# Predictions of a model fitted to DFT for possibly hypothetical materials

Rb<sub>3</sub>PaSn<sub>2</sub>S<sub>6</sub> (space group No. 12), Nb<sub>Rb</sub> defect | ML-DD-RSH-CAM (remark: further charges may be stable) | ε(0/−1) − E<sub>v</sub> 2.01 eV
Sr<sub>3</sub>Bi<sub>2</sub>Te<sub>2</sub>S<sub>4</sub> (space group No. 166), Sn<sub>Bi</sub> defect | ML-DD-RSH-CAM (remark: further charges may be stable) | ε(0/−1) − E<sub>v</sub> 0.75 eV
Cd3Se2S (space group Cc), N on S's site | ML-r2SCAN+rVV10 with HSE06 band edges (remark: further charges may be stable) | ε(0/−1) − E<sub>v</sub> 0.28 eV
CaAl2Cr2Se4S3 (space group Pc), Br on Se's site | ML-HSE06 (remark: further charges may be stable) | ε(0/−1) − E<sub>v</sub> 1.95 eV
In<sub>2</sub>PbS<sub>5</sub> (space group No. 62), V<sub>Pb</sub> defect | ML-r2SCAN with HSE06 band edges (remark: further charges may be stable) | ε(0/−1) − E<sub>v</sub> 0.73 eV
GaGeH<sub>3</sub>CO<sub>3</sub> (space group No. 2), H<sub>Ge</sub> defect | ML-r2SCAN with HSE06 band edges (remark: further charges may be stable) | ε(0/−1) − E<sub>v</sub> 3.32 eV
Y<sub>2</sub>SiO<sub>5</sub> (space group No. 15), Mg<sub>Y</sub> defect | ML-HSE06 (remark: further charges may be stable) | ε(0/−1) − E<sub>v</sub> 1.04 eV
Sr<sub>2</sub>ZnS<sub>3</sub> (space group No. 62), N<sub>S</sub> defect | ML-HSE06 (remark: further charges may be stable) | ε(0/−1) − E<sub>v</sub> 1.23 eV
Cd<sub>3</sub>Cr<sub>9</sub>S<sub>16</sub> (space group No. 115), V<sub>Cr</sub> defect | ML-r2SCAN+rVV10 with HSE06 band edges (remark: further charges may be stable) | ε(0/−1) − E<sub>v</sub> 0.79 eV
Ga<sub>2</sub>AlSb<sub>3</sub> (space group No. 119), O<sub>Sb</sub> defect | ML-r2SCAN+rVV10 with HSE06 band edges (remark: further charges may be stable) | ε(0/−1) − E<sub>v</sub> 0.37 eV
Ag<sub>2</sub>ZnSiTe<sub>4</sub> (space group No. 82), Li<sub>Zn</sub> defect | ML-HSE06 (remark: further charges may be stable) | ε(0/−1) − E<sub>v</sub> 0.04 eV
AgAlSeS (space group No. 9), S<sub>Al</sub> defect | ML-HSE06 (remark: further charges may be stable) | ε(0/−1) − E<sub>v</sub> 1.08 eV
AgZn2AlTe4 (space group I-42m), Re on Al's site | ML-r2SCAN+rVV10 with HSE06 band edges (remark: further charges may be stable) | ε(0/−1) − E<sub>v</sub> 1.46 eV
Zn2TaN3 (space group Imm2), interstitial Zn | ML-HSE06 (remark: further charges may be stable) | ε(0/−1) − E<sub>v</sub> 3.03 eV
Ba<sub>2</sub>BiBH<sub>4</sub>S<sub>7</sub> (space group No. 150), S<sub>B</sub> defect | ML-HSE06 (remark: further charges may be stable) | ε(0/−1) − E<sub>v</sub> 1.18 eV
double perovskite La<sub>2</sub>MgPtO<sub>6</sub>, N<sub>O</sub> defect | ML-DD-RSH-CAM (remark: further charges may be stable) | ε(0/−1) − E<sub>v</sub> 2.56 eV